Machine-learning estimates, not calculations

alpha-Al2O3, Ga substituting for Al paired with substitutional W on the Al sublattice / surrogate HSE06 / binding energy of the pair in charge state 0 -0.01 eV
monoclinic HfO2 in P21/c, O_Hf-W_Hf pair / ML-estimated HSE06 / binding energy (positive if they attract) (O_Hf(+2) + W_Hf(+2) → O_Hf–W_Hf(+4)) -0.23 eV